Machine-learning estimates, not calculations

Ir(111)–SiO2(111) (α-cristobalite structure) interface by ML-predicted r2SCAN+rVV10 (remark: this method failed a lab check: a work of adhesion's change between two substrates) -> interfacial cleavage energy 0.77 J/m2
cubic SrHg(100) on rhombohedral MgB9N(0001) by ML-predicted r2SCAN+rVV10 (remark: this method failed a lab check: work of separation) -> work of separation (WoS) 1.42 J/m2
hexagonal LaZn5(10-10) on orthorhombic V2B3(010) by ML-predicted r2SCAN+rVV10 -> work of separation (WoS) 3.75 J/m2
orthorhombic Sb2Se3(100) on monoclinic BiSe2(100) by ML-predicted r2SCAN+rVV10 -> work of separation (WoS) 0.47 J/m2
tetragonal Ta2Si(101) on antiferroelectric PbZrO3(100) by ML-predicted r2SCAN+rVV10 (remark: this method failed a lab check: work of separation) -> work of separation (WoS) 1.42 J/m2
orthorhombic VB(010) on pyrite-type PdAs2(110) by ML-predicted r2SCAN+rVV10 -> work of separation (WoS) 3.55 J/m2
α-Ta(110) on cubic SnTe(111) by ML-predicted r2SCAN+rVV10 (remark: this method failed a lab check: work of separation) -> work of separation (WoS) 2.61 J/m2
SnSe(100) [Pnma] on rhombohedral RbYS2(0001) by ML-predicted r2SCAN+rVV10 -> work of separation (WoS) 0.22 J/m2
trigonal Ta2C(01-11) on trigonal MgCl2(0001) by ML-predicted r2SCAN+rVV10 (remark: this method failed a lab check: work of separation) -> work of separation (WoS) 0.31 J/m2
orthorhombic CuTe(001) on orthorhombic ZnSiN2(120) by ML-predicted r2SCAN+rVV10 (remark: this method failed a lab check: work of separation) -> work of separation (WoS) 0.4 J/m2
cubic ZrIr3(111) on orthorhombic BiTaO4(010) by ML-predicted r2SCAN+rVV10 (remark: this method failed a lab check: work of separation) -> work of separation (WoS) 1.59 J/m2
Ba(110)–MgCO3(10−14) (calcite type) interface by ML-predicted r2SCAN+rVV10 (remark: this method failed a lab check: a work of adhesion's change between two substrates) -> interfacial cleavage energy 0.69 J/m2
face-centered cubic Au(100) on orthorhombic Ag2SeO4(001) by ML-predicted r2SCAN+rVV10 (remark: this method failed a lab check: work of separation) -> work of separation (WoS) 1.03 J/m2
cubic Rb2O(110) on orthorhombic Ba2ZnAs2(010) by ML-predicted r2SCAN+rVV10 -> work of separation (WoS) 0.61 J/m2
cubic CoSi(100) on cubic Mo3Ge(100) by ML-predicted r2SCAN+rVV10 -> work of separation (WoS) 3.8 J/m2
hexagonal Dy(10-11) on α-Ti3SiC2(0001) by ML-predicted r2SCAN+rVV10 -> work of separation (WoS) 3.66 J/m2